ML estimates for materials that may not exist (not first-principles results)

Ta9Sc intermetallic (No. 63) was studied in ML-r2SCAN+rVV10, where its plasmonic quality factor −ε_1/ε_2 at 633 nm equals 0.60.

Within ML-r2SCAN, Y6Ir5Ag (Immm) is found to have a plasmonic quality factor −ε_1/ε_2 at 633 nm of 0.68.

Within ML-r2SCAN, Hf6Ni5Zn intermetallic (No. 71) is found to have a plasmonic quality factor −ε_1/ε_2 at 633 nm of 0.05.

Within ML-r2SCAN, BaAu2ZnGe2 (P-3m1) is found to have a plasmonic quality factor −ε_1/ε_2 at 633 nm of 0.09.

Within ML-r2SCAN, PtZn5Ga2 intermetallic (No. 55) is found to have a plasmonic quality factor −ε_1/ε_2 at 633 nm of 0.86.

Within ML-r2SCAN, La4Mg2Ag8Pd intermetallic (No. 150) is found to have a plasmonic quality factor −ε_1/ε_2 at 633 nm of 0.59.

Within ML-r2SCAN, YCu9Pt3Au intermetallic (No. 107) is found to have a plasmonic quality factor −ε_1/ε_2 at 633 nm of 0.37.

Within ML-r2SCAN, Ca6ZnMg intermetallic (No. 139) is found to have a plasmonic quality factor −ε_1/ε_2 at 633 nm of 2.10.

Within ML-r2SCAN+rVV10, Sr18Co3RuRh2 (P42/mmc) is found to have a plasmonic quality factor −ε_1/ε_2 at 633 nm of 0.47.

YScAl intermetallic (No. 189) was studied in ML-r2SCAN, where its plasmonic quality factor −ε_1/ε_2 at 633 nm equals 0.24.

Ni5In intermetallic (No. 65) was studied in ML-r2SCAN, where its plasmonic quality factor −ε_1/ε_2 at 633 nm equals 0.60.

Sm2InCuIr intermetallic (No. 115) was studied in ML-r2SCAN, where its plasmonic quality factor −ε_1/ε_2 at 633 nm equals 0.09.